ML-r2SCAN with HSE06 band edges predicts that VIr on ZnO(000-1) (remark: this method failed a lab check) has an electron injection barrier of 0.03 eV. ML-r2SCAN gives paired S-on-Zn and Zn-on-S antisites in ZnS (space group #216) (charge: 0) a total energy change on exchanging the positions of two nearby atoms of 7.82 eV.